Surrogate-model predictions

| Formula | Space group | System | Method | Result |
|---|---|---|---|---|
| α-Al2O3 | R-3c | Zn on Al's site next to interstitial Li | ML-hybrid DFT (HSE06) | association energy for Zn_Al^{-1} + Li_i^{+1} ⇌ (Zn_Al–Li_i)^{0} (energy cost of separating the pair) 0.72 eV |
| 4H-silicon carbide | P6_3mc, hexagonal | Mg-Re pair (Mg_Si–Re_Si) | surrogate hybrid DFT (HSE06) | association energy for neutral pair from neutral constituents (energy cost of separating the pair) 2.88 eV |
| ferroelectric orthorhombic hafnium dioxide | - | Be-N pair (Be_Hf–N_i) | estimated hybrid DFT (HSE06) | association energy for neutral pair from neutral constituents (energy cost of separating the pair) 4.42 eV |
| HfZrO4 | Pc | Cd on Zr's site next to interstitial K, an ordered alloy | ML-predicted hybrid DFT (HSE06) | association energy for Cd_Zr^{-2} + K_i^{+1} ⇌ (Cd_Zr–K_i)^{-1} (energy cost of separating the pair) 0.82 eV |
| beta-gallia | C2/m, monoclinic | Hf-Si pair (Hf_Ga–Si_O) | surrogate hybrid DFT (HSE06) | association energy for Hf_Ga^{+1} + Si_O^{+4} ⇌ (Hf_Ga–Si_O)^{+5} (energy cost of separating the pair) -1.67 eV |
| diamond-cubic germanium | Fd-3m, cubic | As-Zn pair (As_Ge–Zn_Ge) | surrogate hybrid DFT (HSE06) | association energy for As_Ge^{+1} + Zn_Ge^{-2} ⇌ (As_Ge–Zn_Ge)^{-1} (energy cost of separating the pair) 0.87 eV |
| wurtzite AlN | P63mc | Ca on Al's site next to Mn on Al's site | ML-predicted hybrid DFT (HSE06) | association energy for Ca_Al^{-1} + Mn_Al^{-1} ⇌ (Ca_Al–Mn_Al)^{-2} (energy cost of separating the pair) -0.51 eV |
| β-silicon nitride | - | Al-La pair (Al_Si–La_Si) | estimated hybrid DFT (HSE06) | association energy for Al_Si^{0} + La_Si^{0} ⇌ (Al_Si–La_Si)^{0} (energy cost of separating the pair) 0.77 eV |